Rough figures, taken from calculations and perturbed at random

Q: What does approximate r²SCAN give for Co migration by the interstitial mechanism in ZrO2 [P21/c] (monoclinic, charge +3, unpaired electrons: 2) (remark: If the spin changes on the way, to 4 unpaired electrons, the barrier in r2SCAN could be as low as 2.93 eV)?
A: The barrier to migration along the (1 0 0) plane is 3.28 eV.

Q: What does approximate HSE give for P migration by the interstitial mechanism in BN [P63/mmc] (hexagonal, charge -1)?
A: The barrier to migration along the (0 0 1) plane is 0.59 eV.

Task: estimate the approximate r²SCAN result for Crᵢ diffusion in bulk 2H-tungsten diselenide [P6₃/mmc, hexagonal] (charge state +1, unpaired electrons: 5).
Answer: barrier to migration along the (0 0 1) plane 0.49 eV

Q: What does approximate HSE give for Ta migration by the interstitial mechanism in GeO2 [P42/mnm] (rutile, charge +3)?
A: The energy barrier for migration along [0 0 1] is 3.11 eV.

Q: What does approximate r²SCAN give for Sbᵢ diffusion in diamond-cubic carbon [Fd-3m, cubic] (charge state +1, unpaired electrons: 2) (remark: The final single points moved r2SCAN's barrier by +0.16 eV, so it depends on the k-points, or on which electronic state a run finds; If the spin changes on the way, to 0 unpaired electrons, the barrier in r2SCAN could be as low as 5.20 eV; If the spin changes on the way, to 0 unpaired electrons, the barrier in HSE06 could be as low as 5.27 eV)?
A: The 3D migration energy barrier E_m is 6.24 eV.

Q: What does approximate r²SCAN give for H migration by the interstitial mechanism in GaP [F-43m] (zinc-blende, charge +1)?
A: The 3D migration energy barrier E_m is 1.24 eV.

Task: estimate the approximate r²SCAN result for Geᵢ diffusion in diamond-cubic silicon [Fd-3m, cubic] (charge state 0).
Answer: 3D migration energy barrier E_m 0.77 eV

Task: estimate the approximate r²SCAN result for Sbᵢ diffusion in wurtzite zinc oxide [P6₃mc, hexagonal] (charge state +3) (remark: In r2SCAN a form with the displaced host atom further from the guest, or the host further rearranged, lies up to 0.3 eV below the lowest compact form).
Answer: barrier to migration along the (0 0 1) plane 1.32 eV

Task: estimate the approximate r²SCAN result for As-vacancy-assisted migration of As-site Te in zinc-blende gallium arsenide [F-43m, cubic] (charge state -2).
Answer: 3D migration energy barrier E_m 3.37 eV

Q: What does approximate r²SCAN give for Al-vacancy-assisted migration of Al-site Ge in fcc aluminum [Fm-3m, cubic]?
A: The 3D migration energy barrier E_m is 0.91 eV.

Task: estimate the approximate r²SCAN result for Al migration by the interstitial mechanism in Si3N4 [P63/m] (β-phase, charge +3).
Answer: energy barrier for migration along [0 0 1] 0.01 eV

Q: What does approximate r²SCAN give for Cuᵢ diffusion in garnet YAG [Ia-3d, cubic] (charge state +2, unpaired electrons: 1)?
A: The energy barrier for migration along [1 -1 -1] is 0.04 eV.